Cu-Ag-Pd compound Cu3Ag2Pd4 [P-3m1] by ML-r2SCAN meta-GGA → ε″ (interband, 0.75 eV) 35
Tl6FeCu2Si3Te12 [P-1] by ML-r²SCAN+rVV10 → maximum local magnetic moment 3.3 μB
Sb3Cu [Pmmm] by ML-DFT-LDA → volume 24 Å^3/atom
PdNbS (palladium niobium sulfide) [P2_1/c] by ML-r2SCAN meta-GGA → volume 16 Å^3/atom
La12Te3As4Se9 [R-3c] by ML-r2SCAN meta-GGA → Fröhlich coupling constant α for electrons 1.3
GdIn3Ga2 [P6/mmm] by ML-r2SCAN meta-GGA → transport spin polarisation -1 %
iron oxybromide (FeOBr) [Pbcm] by ML-r²SCAN+rVV10 → total magnetic moment per atom 0.00 μB/atom
W12Po2Se11S11 [P31m] by ML-r2SCAN meta-GGA → elastic stiffness C13 11 GPa
C5H8ClSnO3 [P2_12_12_1] by ML-r²SCAN+rVV10 → energy separation ΔE to the next valence band 0.00 eV
LiY6AsS10O2 [Pnna] by ML-r2SCAN meta-GGA → binding energy E_pol of a hole polaron 95 meV
Ni5Rh2O8 (nickel rhodium oxide) [Immm] by ML-r²SCAN+U and HSE06 → highest polar LO phonon frequency 644 cm-1
F2MoGa [Pmmm] by ML-r2SCAN meta-GGA → ħω of the lowest plasmon 4 eV